Within ML-r²SCAN, the (100) surface plane of Ba$_{2}$Au$_{7}$Sb [C2/m] is found to have a work function φ of 3.7 eV.

Within ML-HSE06+SOC, the In$_{0.375}$Ga$_{0.625}$As$_{0.5625}$Sb$_{0.4375}$/CdMgS (Cd fraction 0.3125) heterojunction, coherently strained to (110)-oriented GaSb (remark: this method failed a lab check) is found to have a valence band lineup (In$_{0.375}$Ga$_{0.625}$As$_{0.5625}$Sb$_{0.4375}$ measured from Cd$_{0.3125}$Mg$_{0.6875}$S) of 2.1 eV.

The (107) surface of Pm5TiNi5Ge [I4/mmm] was studied in ML-r²SCAN, where its r2SCAN-calculated fluorine adsorption energy ΔE_F equals -3.0 eV.

Bi$_{4}$GeO$_{7}$ [P-3m1] was studied in ML-r2SCAN+rVV10, where its effective hole mass equals 1.4 m0.